Estimates for ideal, clean interfaces

formula & functional & remark & work of separation [J/m²] \\
\hline
cubic Cu (111)/cubic BP (110) interface & estimated r2SCAN+rVV10 & this method failed a lab check: work of separation & 2.43 \\
tetragonal Zr$_{5}$Te$_{4}$ (100)/cubic AlAs (100) interface & estimated r2SCAN+rVV10 & this method failed a lab check: work of separation & 1.2 \\
tetragonal Zn$_{3}$P$_{2}$ (001)/orthorhombic Sr$_{3}$Sn$_{2}$O$_{7}$ (100) interface & estimated r2SCAN+rVV10 & - & 1.05 \\
cubic SrMg (110)/cubic ZnSe (100) interface & estimated r2SCAN+rVV10 & this method failed a lab check: work of separation & 1.5 \\
P-4m2 InGaAs2(112) [zincblende (110)] on P4mm PbTiO3(100) & estimated r2SCAN+rVV10 & - & 0.71 \\
rhombohedral PtCoO$_{2}$ (0001)/tetragonal Nb$_{5}$Si$_{3}$ (101) interface & estimated r2SCAN+rVV10 & - & 6.3 \\
orthorhombic Cu$_{2}$SnTe$_{3}$ (010)/cubic Au (110) interface & estimated r2SCAN+rVV10 & - & 1.08 \\
cubic MgAg (110)/hexagonal MgB$_{2}$ (10$\bar{1}$1) interface & estimated r2SCAN+rVV10 & - & 1.79 \\
Fd-3m TiW(100) [bcc (100)] on Pm-3m YB6(110) & estimated r2SCAN+rVV10 & - & 4.76 \\
R-3c RhF3(01-12) on R-3c LaAlO3(0001) & estimated r2SCAN+rVV10 & - & 2.1 \\
hexagonal PtSn (10$\bar{1}$1)/tetragonal AgInS$_{2}$ (110) interface & estimated r2SCAN+rVV10 & this method failed a lab check: work of separation & 1.31 \\
hexagonal ZrB$_{2}$ (0001)/orthorhombic Y$_{4}$C$_{5}$ (010) interface & estimated r2SCAN+rVV10 & - & 4.05 \\
rhombohedral PtCoO$_{2}$ (11$\bar{2}$0)/rhombohedral ZnTiO$_{3}$ (0001) interface & estimated r2SCAN+rVV10 & this method failed a lab check: work of separation & 1.33 \\
Cu(111) on Ti-ended Ti5Si3(0001) (Mn5Si3 structure) & estimated r2SCAN+rVV10 & this method has passed no lab check, and failed one on pairs that react & 2.93 \\
hexagonal Os (0001)/tetragonal Pd$_{4}$Se (001) interface & estimated r2SCAN+rVV10 & - & 4.21 \\
tetragonal IrO$_{2}$ (100)/cubic TiRe (111) interface & estimated r2SCAN+rVV10 & - & 5.06 \\
cubic NbC (100)/orthorhombic ZnSb (010) interface & estimated r2SCAN+rVV10 & this method failed a lab check: work of separation & 1.03 \\
Ce (001) on a SrO-ended SrTiO$_{3}$ (001) (cubic perovskite type) substrate & estimated r2SCAN+rVV10 & this method failed a lab check: a work of adhesion's change between two substrates & 1.33 \\
orthorhombic Fe$_{3}$C (010)/hexagonal NbGe$_{2}$ (10$\bar{1}$0) interface & estimated r2SCAN+rVV10 & - & 3.66 \\
rhombohedral AlF$_{3}$ (11$\bar{2}$0)/rhombohedral RbTbSe$_{2}$ (10$\bar{1}$1) interface & estimated r2SCAN+rVV10 & - & 0.61 \\
monoclinic BaO$_{2}$H$_{2}$ (001)/rhombohedral Sr$_{2}$NI (0001) interface & estimated r2SCAN+rVV10 & - & 0.24 \\
HfO$_{2}$ (110) (Pca2$_{1}$)/cubic TbN (100) interface & estimated r2SCAN+rVV10 & - & 2.01 \\
hexagonal CuS (0001)/tetragonal BiOF (001) interface & estimated r2SCAN+rVV10 & this method failed a lab check: work of separation & 0.58 \\
orthorhombic ZrSi (001)/tetragonal MoO$_{2}$ (100) interface & estimated r2SCAN+rVV10 & - & 2.55 \\